ML estimates for real and hypothetical materials (not simulated directly):

Sr3In2S6 (space group C2/c), N on S's site by ML-r²SCAN with HSE06 band edges (remark: further charges may be stable) -> (0/+1) CTL above the VBM 0.9 eV
MoN2 (space group P63/mmc), S on N's site by ML-DD-RSH-CAM (remark: further charges may be stable) -> (0/+1) CTL above the VBM 1.4 eV